ML-r2SCAN predicts that RbLi2SbS4 (#121) has an effective mass of holes of 1.94 mₑ.
ML-r2SCAN+rVV10 gives a (111)-oriented Ce3Ga surface (#221) a workfunction of 3.17 eV.
ML-r2SCAN+rVV10 with HSE06 band edges gives the interface between V(110) and ZnF2(110) an E_c − E_F at the interface of 1.34 eV.
ML-r2SCAN+rVV10 gives amorphous H30Al70 at 2.073 g/cm³ (remark: a learned potential made the glass) a formation energy of 0.07 eV/atom.
ML-HSE06 gives F substituting for Te (F_Te) in La2O2Te (#139) (remark: further charges may be stable) a charge-state transition level (+/0) referenced to the VBM of 2.39 eV.
ML-r2SCAN+rVV10 predicts that MgSiN2 (#122) has a shear modulus of 110 GPa.
ML-r2SCAN gives a (112)-oriented UNi2B2S surface (#139) a workfunction of 3.90 eV.
ML-r2SCAN gives melt-quenched amorphous (ZrO2)0.56(HfO2)0.26(TiO2)0.18 (remark: a learned potential made the glass) a static relative permittivity ε_r of 23.2.
ML-r2SCAN+rVV10 predicts that melt-quenched amorphous Al2O3–B2O3 (83 mol% Al2O3, 17 mol% B2O3) (remark: a learned potential made the glass) has a density of 3.00 g/cm3.
ML-HSE06 gives NaLi6SbO6 (#166) an electronic contribution to the dielectric constant of 2.88.
ML-r2SCAN gives GaGe2Si4As (Pmm2) an incompressibility of 84 GPa.
ML-r2SCAN+rVV10 predicts that Fd-3m ZnCr2O4(100) on P4/mmm MnPd(110) (remark: this method failed a lab check) has an interface separation energy of 2.37 J m⁻².
ML-r2SCAN+rVV10 gives the interface between Cu(001) and RhSi(001) (remark: this method failed a lab check) a work of interfacial separation per unit area of 2.98 J m⁻².
ML-r2SCAN with hybrid band edges gives the amorphous Si0.6Ba0.4O1.6/monolayer WSe2 interface (remark: a learned potential made the glass; this method failed a lab check) a conduction band offset (CBO, Si0.6Ba0.4O1.6 minus WSe2) of 2.59 eV.
ML-RPBE predicts that a (103)-oriented MnFe2Au surface (#123) has a RPBE adsorption energy of N of -0.67 eV.
ML-r2SCAN gives Mo2B on ZnO(0001) a γ_int of 1.25 J m⁻².